# Predictions of a model fitted to DFT for real and hypothetical materials (not calculations)

ML-r2SCAN+rVV10 run on Nb₂MoTe₆(20-1) surface in C2/m, #12 finished: surface energy σ = 0.19 J/m^2
ML-r²SCAN run on Cs₂BeTe₂ in P2₁/c, #14 finished: me* = 1.31 m0
ML-r2SCAN+rVV10 run on FrNa2NbS4 in I-42m, neutral Na vacancy, Na-rich finished: defect formation energy = 3.65 eV
ML-r²SCAN run on amorphous Ge₁₂S₄₆Te₄₂ (remark: a learned potential made the glass) finished: εs = 16.5